Estimates for ideal, clean interfaces

ML-r2SCAN+rVV10 predicts that SiO2 (100) [P4_12_12] covered by Cu3Al (001) (remark: this method failed a lab check: work of separation) has a work per unit area to separate the interface into two free surfaces of 2.17 J/m². ML-r2SCAN+rVV10 gives cubic HfO2 (110) covered by TiSi (110) (remark: this method failed a lab check: work of separation) a work per unit area to separate the interface into two free surfaces of 1.5 J/m². ML-r2SCAN+rVV10 predicts that YPd3 (111) covered by Y2C (0001) has a work per unit area to separate the interface into two free surfaces of 2.76 J/m². ML-r2SCAN+rVV10 gives Mo3Ga (100) covered by Ti3Ge (110) a work per unit area to separate the interface into two free surfaces of 4.32 J/m².